{"compound": "La3PdAl3 intermetallic", "space_group": "C2/m", "method": "ML-r2SCAN", "spectral reflectance R(λ) at 650 nm [%]": 58.0}
{"compound": "W(100) (Pm-3n)/tetragonal AlGaAs2(112) [zincblende (110)] stack", "method": "ML-r²SCAN+rVV10", "potential step due to the interface dipole [eV]": 0.56}